Surrogate-model predictions

compound; symmetry; system; theory; remark; result
monoclinic HfO2; P2_1/c, monoclinic; H–Mn defect pair (H_i–Mn_i); ML-HSE06; -; binding energy (n-type limit, E_F = E_c, energy cost of separating the pair) 0.06 eV
diamond-cubic C; -; vacancy-mediated Se diffusion on the C sublattice, -2 charge state; ML-r2SCAN; -; migration barrier 8.19 eV
4H-SiC; -; vacancy-mediated Ti diffusion on the Si sublattice, +2 charge state; ML-r2SCAN; -; migration barrier 5.51 eV
rock-salt MgO; -; diffusion of interstitial I, -1 charge state; surrogate r2SCAN; -; migration barrier 1.68 eV
wurtzite AlN; P63mc; As on N's site next to Ge on Al's site; ML-estimated HSE06; -; binding energy ((As_N-Ge_Al)^•• from As_N^• + Ge_Al^•, energy cost of separating the pair) -0.27 eV
ordered Hf0.5Zr0.5O2; Pc, monoclinic; Al–Re defect pair (Al_Zr–Re_Hf), chemically ordered alloy; ML-predicted HSE06; -; binding energy ((Al_Zr-Re_Hf)′′′′′′ from Al_Zr′ + Re_Hf′′′′′, energy cost of separating the pair) -0.33 eV
alpha-Al2O3; R-3c, rhombohedral; Re–Sr defect pair (Re_Al–Sr_Al); surrogate HSE06; -; binding energy ((Re_Al-Sr_Al)^•• from Re_Al^••• + Sr_Al′, energy cost of separating the pair) 1.56 eV
alpha-quartz SiO2; -; Ag–C defect pair (Ag_Si–C_O); ML-estimated HSE06; shallow levels aren't counted; ε(3−/5−) − E_v 7.16 eV
zinc-blende GaAs; -; Ta–Cu defect pair (Ta_Ga–Cu_i); ML-predicted HSE06; -; binding energy ((Ta_Ga-Cu_i)^•• from Ta_Ga^• + Cu_i^•, energy cost of separating the pair) -0.03 eV
SiGe; F-43m; La migration by the interstitial mechanism, ordered zinc-blende, charge +3; ML-estimated r2SCAN; -; migration barrier 1.46 eV
hexagonal GaN; -; Ga–H defect pair (Ga_i–H_i); ML-HSE06; shallow levels aren't counted; ε(2+/0) − E_v 2.55 eV
InGaZnO4; P2/m, monoclinic; Al–Na defect pair (Al_Zn–Na_Ga), chemically ordered alloy; ML-predicted HSE06; -; binding energy ((Al_Zn-Na_Ga)′ from Al_Zn^• + Na_Ga′′, energy cost of separating the pair) 0.85 eV